Estimates for ideal, clean interfaces

{"compound": "Pm3̄m TbZn(100)/C2/c LuNbO₄(110) interface", "method": "estimated r2SCAN+rVV10", "remark": "this method failed a lab check: work of separation", "work of separation [J/m^2]": 1.8}